Q: What does ML-DFT (r2SCAN) give for monoclinic RbNaOs2O8 [C2/m, #12]?
A: The electron effective mass is 8 electron masses.

Task: estimate the ML-DFT (r2SCAN) result for cubic ZrRhGaAl [F-43m, #216].
Answer: plasma frequency 5.1 eV